# Approximate values from a learned model for known or invented materials (not simulated directly)

Task: estimate the ML-r²SCAN+rVV10 result for Sn$_{4}$SiSe$_{6}$ (space group Cc).
Answer: predicted volume deformation potential of the band gap a$_{V}$ 2.4 eV